Machine-learned estimates follow: all values approximate what the named method would give, and none is a calculation or measurement. Some random noise has been added.

As for the nearest-neighbour pair of the As_O substitutional defect and one Mn atom in an interstitial position in GeO2 (P42/mnm), the neutral binding energy (referenced to the two isolated neutral defects, positive if pairing is favoured) with ML-estimated HSE06 comes out at 2.43 eV.
If ML-estimated HSE06 is used for C at an interstitial site in the first coordination shell of Ru on the Be sublattice in BeO, the resulting neutral-pair binding energy (positive when the pair is more stable than its separate neutral parts) is 6.3 eV.
ML-estimated r2SCAN+rVV10 work of separation (relaxed separated slabs minus the joined interface, per unit area, with the impurity on its preferred side) for Na(110) in contact with Ru-ended RuSi(111) (caesium chloride structure) across an interface containing Cl at 10.9 atoms per nm² (remark: this method has passed no lab check, and failed one on pairs that react): 1.15 J/m2.
Within the ML-estimated r2SCAN approximation, the segregation energy for the C interstitial at the buried interface of BaGe-covered Si(111) (remark: an idealized interface) takes the value about -2.20 eV.
For the Hf_i defect at the YGa2 (relaxed from COD 1523117)/Si(111) interface (remark: an idealized interface), the ML-estimated r2SCAN segregation energy (minimum dopant energy over interface sites minus its energy within the semiconductor) is about -0.8 eV.
Here the pair binding energy (energy of the isolated neutral defects minus that of the neutral pair) for one W atom in an interstitial position immediately neighbouring a single N atom replacing O in SrTiO3 (I4/mcm) is given by ML-estimated HSE06 as 3.6 eV.
System: SiGe (F-43m) containing S occupying one Si site and one F atom in an interstitial position as nearest neighbours; functional: ML-estimated HSE06; neutral-state binding energy: 1.4 eV.
For a system consisting of Be(0001) on aluminium diboride-type YB2(10-11) with O at 10.1 atoms per nm² trapped beneath the film (remark: not checked against measurements), the ML-estimated r2SCAN relaxed film-substrate work of separation is 1.5 J/m².
ML-estimated r2SCAN predicts the interface segregation energy (lowest-energy interface site minus semiconductor bulk site) for substitutional In placed at the Zr2Cu (relaxed from COD 1524981)-on-Si(111) interface (remark: an idealized interface) to be about -1.1 eV.
The value we adopt for the ML-estimated HSE06 binding energy (energy released when two neutral defects form a neutral pair) of one Zn atom in an interstitial position as a nearest neighbour of the Sn-on-W substitution in bulk 2H-WS2 is 1.9 eV.
Note on one Bi atom in place of a host Ge atom at the Ge(001) face beneath a layer of Ir2Si (remark: an idealized interface): segregation energy per atom (most stable interface position minus a position inside the semiconductor) with ML-estimated r2SCAN is -1.5 eV.
This section concerns one Cd atom in place of a host In atom and the Cr-on-In substitution on neighbouring sites in InGaAs2 (P-4m2), whose neutral complex binding energy in ML-estimated HSE06 is 0.5 eV.
At the ML-estimated r2SCAN level, the work of separation (relaxed separated slabs minus the joined interface, per unit area, with the impurity on its preferred side) for Nb(110) bonded to HfO2(101) (tetragonal zirconia structure) with 4.5 atoms of H per square nanometre in between (remark: not checked against measurements) is 1.36 J/m².
The predicted dopant segregation energy (positive if the dopant prefers the semiconductor interior to every interface site) for one C atom in an interstitial position in the interfacial region of Ti/SiGe(001) (remark: an idealized interface), using ML-estimated r2SCAN, is -2.96 eV.
The ML-estimated HSE06 defect binding energy (pair and separate parts all uncharged, positive means bound) for Ge (Fd-3m) with one Mo atom in an interstitial position sitting right next to one Sr atom in place of a host Ge atom is 2.62 eV.
For the work of separation (relaxed separated slabs minus the joined interface, per unit area, with the impurity on its preferred side) for a layer of Bi(0001) on a substrate of zircon-type YVO4(100) with F impurities at 1.2e15 cm⁻² sandwiched between them (remark: this method failed a lab check: a work of adhesion's change between two substrates), the ML-estimated r2SCAN+rVV10 value is 0.7 J/m2.
